Machine-learning estimates, not calculations

Compound; Theory; Remark; Work of separation W_sep [J/m²]
AlB2(10-11) covered by Ti3SiC2(0001); surrogate r2SCAN+rVV10; -; 4.26
YOF(0001) covered by Pd20Te7(11-20); surrogate r2SCAN+rVV10; this method failed a lab check: work of separation; 0.38
P6/mmm SrAg5(11-21) on P63mc AlN(11-20); surrogate r2SCAN+rVV10; this method failed a lab check: work of separation; 1.34
ScN(100) covered by TaN(10-10) (P-6m2); surrogate r2SCAN+rVV10; this method failed a lab check: work of separation; 1.06